Estimates, from a fitted model

For each compound: ML-estimated band gap [eV]; ML-estimated bulk modulus [gigapascals]
K2NaTbBr6 (potassium sodium terbium bromide), 5.01, 16
KGdCd0.97Hg0.03S3 [Cmcm], 3.31, 36
BaZn2N2 (barium zinc nitride), 1.42, 90
HoBTa2O8, 4.71, 190
Cu2.06Zn1.02Ge0.57Sn0.3854Pb0.0246Se4, 1.20, 63
ordered CuTe0.5Se1.5 [Cc], 0.68, 51
InCuHg2S4 (indium copper mercury sulfide), 0.82, 61
LiAlS2 (lithium aluminum sulfide), 4.84, 50
Be0.5Mg0.5Se (beryllium magnesium selenide) [F-43m], 4.18, 66
RbPSe2, 1.99, 15
K2S2Pd, 1.72, 39
BiCd3Se4F, 1.51, 48
Al4Ta3Li3As6S24, 1.99, 26
Rb2PbCr1.94S0.06O8 [R-3m], 2.22, 37
Nd4Te7, 0.63, 61
Zn1.46Cd1.54P2, 0.97, 68
Ni0.85Co0.15Fe2O4 (nickel cobalt iron oxide), 1.94, 180
Ni0.85Zn0.15H2O2 [P-3m1], 3.64, 59
CsPb0.38Sn0.62I3, 1.31, 15
Al2Nb2SiTe4O18, 3.72, 57
CsTb2CuSe4 (cesium terbium copper selenide), 1.57, 47
Ti0.96Zr0.04O2 (titanium zirconium oxide), 3.19, 200
Zn2.5Mg0.5P2 (zinc magnesium phosphide), 1.44, 71
Co5.53Fe3.47S8, 0.56, 90
ZnBi2Se4, 0.79, 38
Rb1.96Cu3Ag0.04SnF12, 3.62, 34
NbRbGeS5, 1.82, 25
Ag0.0252Cu0.3948Bi2Se3 (silver copper bismuth selenide), 0.63, 43
Sr2Zr5N8 (strontium zirconium nitride), 1.95, 160
Rb2AgBiI2Br4, 2.14, 21
Y0.2Al0.8N (yttrium aluminum nitride), 4.48, 170
Rb2TeI2Br8, 1.84, 11